Estimates, from a fitted model

# ML-estimated enthalpy of formation [eV/atom]; ML-estimated polycrystalline bulk modulus [GPa]
V0.26Nb0.74: -0.02 160
TmBr: -1.52 34
LaGa3: -0.59 67
BiSeCl: -0.67 30
IN: 0.57 10
FePd8: -0.09 190
Sm0.97Eu0.03CoO2.982: -2.61 180
CdSn2F6: -2.33 23